Calculated results with some random noise added

## monoclinic HfO2, nearest-neighbor pair of carbon at an oxygen site and barium replacing a hafnium atom
approximate HSE06 results
remark: the host may rearrange around Ba_Hf–C_O(+6); Ba_Hf–C_O(+6) may not be converged; the host may rearrange around Ba_Hf–C_O(+4); Ba_Hf–C_O(+4) may not be converged
location of ε(+6/+4) above the valence band edge: 0.14 eV

## 4H-SiC (space group P63mc), germanium on the silicon site beside boron substituting for silicon
approximate HSE06 results
transition level above valence band (0/-1): 0.22 eV

## monoclinic ZrO2, nearest-neighbor pair of interstitial F and a C_O substitution
approximate HSE06 results
remark: C_O–F_i(0) can rearrange into a lower defect; the host may rearrange around C_O–F_i(0); C_O–F_i can rearrange into a lower defect; the host may rearrange around F_i(0); F_i can rearrange into a lower defect
binding energy, neutral complex from neutral partners: 3.66 eV

## wurtzite AlN (space group P63mc), S_N substitution beside Hf substituting for Al
approximate HSE06 results
pair binding energy (Hf_Al(+1) + S_N(+1) → Hf_Al–S_N(+2)): -1 eV